Calculated results with some random noise added

quartz (SiO$_{2}$) (P3$_{2}$21), defect pair of a S-for-O substitution and an Al-for-Si substitution / approximate HSE06 (remark: Al_Si–S_O(+3) may not be converged; S_O(+2) may not be converged; the host may rearrange around S_O(+2)) / binding energy for (Al$_\text{Si}$-S$_\text{O}$)[+3] from Al$_\text{Si}$[+1] + S$_\text{O}$[+2] (> 0 is attractive): 4.24 eV
monoclinic ZrO$_{2}$, defect pair of a La-for-Zr substitution and an Al-for-Zr substitution / approximate HSE06 (remark: the host may rearrange around Al_Zr–La_Zr(0)) / binding energy for neutral defects (> 0 is attractive): 1.9 eV
monoclinic Ga$_{2}$O$_{3}$, defect pair of a Sn-for-Ga substitution and a F-for-O substitution / approximate HSE06 / binding energy for E$_{F}$ at the CBM (> 0 is attractive): 0.31 eV
hafnium oxide HfO$_{2}$ (Pca2$_{1}$), defect pair of an Y-for-Hf substitution and a Ta-for-Hf substitution / approximate HSE06 (remark: some electrons of Ta_Hf–Y_Hf(-4) may be the host's own; some electrons of Ta_Hf(-3) may be the host's own) / binding energy for (Ta$_\text{Hf}$-Y$_\text{Hf}$)[-4] from Ta$_\text{Hf}$[-3] + Y$_\text{Hf}$[-1] (> 0 is attractive): -0.1 eV
bixbyite In$_{2}$O$_{3}$ (Ia$\bar{3}$), defect pair of a F-for-O substitution and a C-for-O substitution / approximate HSE06 / binding energy for (C$_\text{O}$-F$_\text{O}$)[-1] from C$_\text{O}$[+2] + F$_\text{O}$[+1] + 4 e⁻ (> 0 is attractive): 0.46 eV